Within ML-r2SCAN, the (312) surface of Nb6RuAg (Pm-3) is found to have a WF of 3.9 eV.
Within ML-r2SCAN, the (131) surface of Ti2ScCo3 (Cmmm) is found to have a WF of 4.0 eV.